Estimates, from a fitted model

# ML-estimated energy gap [electron-volts]; ML-estimated Debye characteristic temperature [K]; ML-estimated rigidity [GPa]
La5Ge(BiSe3)4, 0.81, 200, 25
Rb0.94Cs0.06I, 5.83, 108, 5.0
CdIBr, 3.78, 132, 9
GaNb4S7.9Te0.1 [#216], 0.09, 331, 45
K2CdSe1.8S0.2O6, 4.81, 286, 20
Zn3EuP3, 1.12, 329, 43
Li2SiMnS4, 3.36, 348, 20
Nd2Y4S3O18, 6.71, 434, 48